Values estimated by a neural network (not first-principles results).

| formula | space group | case | theory | remark | result |
|---|---|---|---|---|---|
| Nb₃PdN | Pm3̄m, #221 | - | ML-r²SCAN | - | reflectance (λ = 650 nm) 57.2 % |
| Sr2BiInSe5 | Cmc21 | - | ML-r2SCAN+rVV10 | - | bandgap pressure coefficient αP -4 meV/GPa |
| RaGaH₆ | R3̄m, #166 | - | ML-r²SCAN | - | average volume per atom 13.3 Å³/atom |
| CaPbSe₂ | P4/nmm, #129 | - | ML-r2SCAN+rVV10 | - | elastic modulus c33 111 GPa |
| ZnBeSe₂ | Cm, #8 | - | ML-r2SCAN shifted to the HSE06 gap | - | predicted E_onset − Eg 0.107 eV |
| LaPt2BiP | P4/nmm | - | ML-r²SCAN | - | predicted energy gap including spin-orbit interaction 0.00 eV |
| BrAgAuGa₂ | P4/nmm, #129 | - | ML-r2SCAN+rVV10 | - | Im ε_inter at ħω = 2 eV 16.6 |
| Y₆Ni₂Pt | Immm, #71 | - | ML-r²SCAN | - | reflectance (λ = 650 nm) 56.0 % |
| CaRu₃Au₂ | P6/mmm, #191 | - | ML-r²SCAN | - | density of states at the Fermi level with spin-orbit coupling 0.70 per eV per atom |
| PrB₂O₂ | P4/mbm, #127 | - | ML-r²SCAN | - | bare intraband plasma frequency ħω_p 3.52 eV |
| CaNb₂Ge₂C | P4/mmm, #123 | - | ML-r²SCAN | - | reflectance (λ = 450 nm) 46.2 % |
| La₂Cr₂Si₂P | C2/m, #12 | - | ML-r²SCAN | - | average volume per atom 20.7 Å³/atom |
| Ba₃Li₂Ti₃Ag₄S₁₂ | I222, #23 | - | ML-r2SCAN+rVV10 shifted to the HSE06 gap | - | α_dir(589 nm) 1.1 per μm |
| LiZnSiO3(OH) | P212121 | - | ML-r²SCAN | - | mean polar LO phonon energy 74.4 meV |
| Rb₂Mn₃Se₃ | Amm2, #38 | - | ML-r2SCAN+rVV10 | - | elastic modulus c33 48 GPa |
| Mg2TeS | P3m1 | Mg vacancy, in the growth that favours it most | ML-r2SCAN+rVV10 with HSE06 band edges | further charges may be stable | defect formation energy at the valence band maximum (q = +2) 2.23 eV |
| Ni₃Pt₅Se₈ | Pmmm, #47 | - | ML-HSE06 | - | average volume per atom 20.0 Å³/atom |
| amorphous Fe66Ni22B12 | - | - | ML-r²SCAN | a learned potential made the glass | mean nearest-neighbour bond distance 2.501 angstrom |
| InAs₁₋ₓPₓ (x = 0.375)/In₀.₅Ga₀.₅P₀.₃₁₂₅Sb₀.₆₈₇₅ heterostructure (substrate: InAs(110)) | - | - | ML-HSE06 with spin–orbit coupling | - | predicted Eg(second layer) 0.457 eV |
| Ta2Nb3In | P4/mmm | - | ML-r²SCAN | - | maximum ρλ over the transport axes 21.5 ×10⁻¹⁶ Ω m² |
| yavapaiite-type BaHfP₂O₈ | - | - | ML-r²SCAN | - | A^U 1.32 |
| KLaS4 | Iba2 | - | ML-r2SCAN+rVV10 and r2SCAN | - | electron polaron binding energy Ep 59 meV |
| Ba₇CuPt₂O₁₂ | C2, #5 | - | ML-r2SCAN and HSE06 | - | maximum longitudinal piezoelectric strain constant 1.6 pC/N |
| a-ZnO-In₂O₃-Al₂O₃ (23.2 mol% In₂O₃ and 9.3 mol% Al₂O₃, balance ZnO) | - | - | ML-r2SCAN+rVV10 | a learned potential made the glass | average cation coordination number 4.68 |